Machine-learning estimates, not calculations

crystal & method & W_sep [J m⁻²] \\
\hline
cubic LaRu2(110)/β-Ta2N(10-10) & ML-r2SCAN+rVV10 & 4.23 \\
anti-ThCr2Si2-type Gd2BiO2(101)/hexagonal Be(10-11) & ML-r2SCAN+rVV10 & 1.44 \\